Estimates from a network trained on simulations (not calculations)

Y₈FeIr₂ (C2/m, #12)
functional: ML-r2SCAN meta-GGA
resistivity–mean free path product along the best axis: 25.5 ×10⁻¹⁶ Ω m²

Ba2Sc2Cr3Sn5 (P-6m2)
functional: ML-r2SCAN meta-GGA
resistivity–mean free path product along the best axis: 28.7 ×10⁻¹⁶ Ω m²